ML-r²SCAN shifted to the HSE06 gap predicts that K4Rb4Au3F17 (space group I4/mcm) has a refractive index at 589 nm (E ⊥ c) of 1.5. ML-r²SCAN shifted to the HSE06 gap predicts that Sr$_{2}$CuAmO$_{6}$ (space group I4/mmm, no. 139) has a refractive index at 589 nm (E ⊥ c) of 3.4. ML-r²SCAN+rVV10 shifted to the HSE06 gap gives ZrHTeBr (space group R3m) a refractive index at 589 nm (E ⊥ c) of 3.7. ML-r²SCAN shifted to the HSE06 gap gives SrPb$_{3}$O$_{4}$ (space group P-62c, no. 190) a refractive index at 589 nm (E ⊥ c) of 2.5.